Estimates, from a fitted model

Columns: ML-estimated band gap [electron-volts]; ML-estimated point of fusion [K]; ML-estimated heat conductivity [W/(m K)]; ML-estimated static dielectric constant
Hg₀.₈₅Cd₀.₁₅Se | 0.55, 1031, 0.75, 22
Sc6Zn4Se13 | 1.4, 1583, 2.24, 15
Ba2YVO6 | 2.7, 2276, 3.01, 22
GaN₀.₉₄O₀.₀₆ | 3.2, 2275, 53, 10
B₂S | 2.7, 1909, 84, 8
Sr₃Dy₂CrP₅S₂₀ | 2.2, 1237, 1.02, 10
K2Ba3Se4 | 3.1, 1469, 1.29, 10
BaSnS₃ | 1.7, 1295, 1.02, 16
La₂Ce₂Te₄S₃ | 0.8, 1723, 0.93, 21
Tl4CuI6 | 2.2, 619, 0.301, 15
Mg₀.₃₇Mn₀.₆₃GeN₂ (space group Pna2₁) | 2.7, 1678, 9.9, 11
Lu₂ZnS₄ | 2.7, 1810, 3.17, 12
Tm₁.₇Y₀.₃ZnS₄ | 2.8, 1728, 2.38, 12
Cs₃Cu₂Br₁₁ | 1.2, 618, 0.56, 6.8
WTe₁.₈₄O₀.₁₆ | 0.22, 1371, 4.73, 17
Ba₉Sb₄Te₃O₂₄ | 3.5, 1627, 1.13, 16
Zr₃Sb₄Rh₃ | 0.45, 1835, 4.57, 38
Ag₆AsS₅Cl (space group F4̄3m) | 1.4, 909, 0.256, 12
Mn2Cr2O7 | 1.2, 1553, 5.9, 13
Al₀.₁In₀.₅₃Ga₀.₃₇As₀.₉₉P₀.₀₁ | 1.0, 1198, 4.75, 14
CsRhCl₄ | 1.9, 705, 0.95, 5.0
HgIr₂Se₄ | 0.78, 1434, 2.49, 17
Zn2CdSeO6 | 3.6, 1224, 2.43, 10
CaBiCl₅ | 3.7, 711, 0.66, 11
Mg0.3Cr0.7Mn5O8 | 2.2, 1708, 4.01, 14
Li₁.₉₂K₀.₀₈GeTeO₆ | 4.6, 1337, 3.87, 10
Ge₀.₃₁Sn₀.₆₉Bi₂Te₄ | 0.19, 828, 0.65, 300
Ba5Al4Te4S7 | 2.9, 1427, 0.89, 10
In₂PtS₄ (space group Fd3̄m) | 1.5, 1351, 2.63, 15
Ba₂W₃CI₂O₁₂ | 2.8, 1239, 1.30, 13
PbIn0.03Ru0.97O4 (space group P21/c) | 0.49, 1161, 2.99, 35
In₀.₄Sb₀.₆ | 0.40, 625, 6.6, 35